Estimates, from a fitted model

Columns: ML-estimated transverse sound velocity [km/s]; ML-estimated total thermal conductivity [W/(m K)]
PrFePN = 3.1, 5.7
As2SF16 = 1.3, 1.10
BaNi2Sb2 = 1.9, 15.3
Mg₂Sb₀.₀₀₁Si₀.₄₄Sn₀.₅₅Bi₀.₀₀₉ = 3.6, 3.73
ScPS4 = 2.5, 3.30
K₂TlBr₃ = 1.4, 0.70
BaTi₂P = 2.7, 3.50
SrCo₁.₉₃Ni₀.₀₇As₂ [I4/mmm] = 2.4, 12.5